HoTe(100) on an Ag2SO4(111) substrate, lattice match 2 by ML-r²SCAN+rVV10 (remark: this method failed a lab check) -> interface separation energy 1.57 J/m2
AlB2-type YSi2(11-20) on a Lu(10-10) substrate by ML-r²SCAN+rVV10 (remark: this method failed a lab check) -> interface separation energy 2.46 J/m2
Li(110) on a Zn2PN3(100) substrate by ML-r²SCAN+rVV10 (remark: this method failed a lab check) -> interface separation energy 1.73 J/m2
BeSe(110) on a MgAl2Se4(0001) substrate by ML-r²SCAN+rVV10 (remark: this method failed a lab check) -> interface separation energy 0.20 J/m2
P-3m1 SnSe2(0001) on Fdd2 Sr3P4(100), fit 3 by ML-r²SCAN+rVV10 (remark: this method failed a lab check) -> interface separation energy 0.76 J/m2
Cu3Sn(021) on a Tb2O2Te(103) substrate by ML-r²SCAN+rVV10 (remark: this method failed a lab check) -> interface separation energy 0.94 J/m2
Pm-3m PrHg(111) on Pm-3m ScPd3(111) by ML-r²SCAN+rVV10 (remark: this method failed a lab check) -> interface separation energy 2.64 J/m2
Nb2AlC(0001) on a HfO2(010) (Pbca) substrate by ML-r²SCAN+rVV10 (remark: this method failed a lab check) -> interface separation energy 2.92 J/m2
Ta2GaC(0001) on an Au(111) substrate, lattice match 2 by ML-r²SCAN+rVV10 (remark: this method failed a lab check) -> interface separation energy 4.21 J/m2
AlGaN2(100) [wurtzite (11-20)] on a Cu2CdSnTe4(001) substrate by ML-r²SCAN+rVV10 (remark: this method failed a lab check) -> interface separation energy 0.78 J/m2
IrO2(101) on a Pd(100) substrate by ML-r²SCAN+rVV10 (remark: this method failed a lab check) -> interface separation energy 2.62 J/m2
Cu2SnTe3(010) on an InN(10-10) substrate by ML-r²SCAN+rVV10 (remark: this method failed a lab check) -> interface separation energy 1.08 J/m2